Surrogate-model predictions

Compound; Symmetry; System; Theory; Remark; Result
zincblende gallium phosphide; -; diffusion of the Mo_Ga-V_Ga complex, charge state -2; ML-hybrid DFT (HSE06); -; migration barrier 2.41 eV
monoclinic zirconium dioxide; P21/c; Sr-on-Zr substitution next to an In-on-Zr substitution; surrogate hybrid DFT (HSE06); shallow levels aren't counted; (−1/−3) defect level above the top of the valence band 1.75 eV
silicon-I; -; Mn interstitial next to a substitutional In impurity; estimated hybrid DFT (HSE06); shallow levels aren't counted; (+1/0) defect level below the bottom of the conduction band 0.3 eV
4H-silicon carbide; P63mc; Ge-on-Si substitution next to a Ba-on-Si substitution; ML-hybrid DFT (HSE06); -; binding energy (isolated defects minus complex) for Ba_Si[−1] + Ge_Si[0] → (Ba_Si–Ge_Si)[−1] 0.04 eV
zincblende gallium arsenide; -; diffusion of the Cl_As-V_As complex, charge state +3; ML-estimated DFT (r2SCAN); -; migration barrier 2.32 eV
α-aluminum oxide; R-3c; K interstitial next to a Ca-on-Al substitution; estimated hybrid DFT (HSE06); -; binding energy (isolated defects minus complex) for Ca_Al[+1] + K_i[+1] → (Ca_Al–K_i)[+2] 0.19 eV
h-BN; P63/mmc; W on B's site next to interstitial vanadium (V, which isn't a vacancy); ML-hybrid DFT (HSE06); shallow levels aren't counted; (0/−1) defect level above the top of the valence band 4.98 eV
anatase TiO2; I41/amd; Nb on Ti's site next to Ta on Ti's site; ML-estimated hybrid DFT (HSE06); -; binding energy (isolated defects minus complex) for neutral pair from neutral constituents -0.11 eV
monoclinic hafnia; -; Y-on-Hf substitution next to a Re-on-Hf substitution; ML-hybrid DFT (HSE06); shallow levels aren't counted; (0/−1) defect level below the bottom of the conduction band 1.74 eV
antiferrodistortive STO; -; Y-on-Ti substitution next to an In-on-Ti substitution; ML-hybrid DFT (HSE06); -; binding energy (isolated defects minus complex) for neutral pair from neutral constituents 0 eV
wurtzite zinc oxide; -; Sc-on-Zn substitution next to a Ge-on-Zn substitution; ML-hybrid DFT (HSE06); -; binding energy (isolated defects minus complex) for E_F at the CBM 0.14 eV
cubic diamond (carbon); -; substitutional P impurity next to a substitutional Ni impurity; surrogate hybrid DFT (HSE06); shallow levels aren't counted; (0/−1) defect level above the top of the valence band 2.7 eV